Approximate values from a learned model for known or invented materials (not first-principles results)

Aem2 Bi2TeO5(100) on P63mc CdS(10-10)
functional: ML-r2SCAN+rVV10
remark: this method failed a lab check
work per unit area to separate the interface into two free surfaces: 0.44 J/m^2

Pa2NHTe2 (space group Ibam), (011) surface
functional: ML-r2SCAN
work function Φ: 3.93 eV

In0.125Ga0.875As0.25Sb0.75/AlGaAs (87.5% Al) interface, strained to Al0.5Ga0.5P (001)
functional: ML-HSE06 with spin–orbit coupling
remark: this method failed a lab check
ΔEc (Al0.875Ga0.125As relative to In0.125Ga0.875As0.25Sb0.75): 0.02 eV

InAlAs (43.75% In)/InAsP (81.25% P) interface, strained to GaAs (001)
functional: ML-HSE06 with spin–orbit coupling
remark: this method failed a lab check
ΔEc (InAs0.1875P0.8125 relative to In0.4375Al0.5625As): -0.45 eV